Values estimated by a neural network for real and hypothetical materials (not first-principles results):

Ti2O3(SO4) (P2/c), (010) surface / ML-r2SCAN+rVV10 / ionization potential (IP) 8.35 eV
VMnRu2 (P4/mmm), (111) surface / ML-r2SCAN / work function Φ 4.45 eV
Pt (Fm-3m), dilute Ga solute / ML-r2SCAN / solution energy E_sol (elemental solute reference) -1.84 eV
rhombohedral BiSe₂(01-18) slab (R3m) / ML-r2SCAN+D4 / specific surface energy 0.30 J/m²
non-crystalline As₁₆Sb₃₀Se₂₀Te₃₄ / ML-r2SCAN+rVV10 (remark: a learned potential made the glass) / E-modulus 20.4 GPa
non-crystalline Ga₀.₇₉La₀.₁₆Al₀.₀₅O₁.₅ / an ML model of a learned potential / dens. 4.60 g/cc
a-Ti₃₇W₄₉Zr₁₄ / ML-r2SCAN (remark: a learned potential made the glass) / energy of formation ΔEf 0.24 eV per atom
monoclinic MgZn₂Cl₆ (C2/c) / ML-HSE06 / predicted VBM–CBM gap 5.67 eV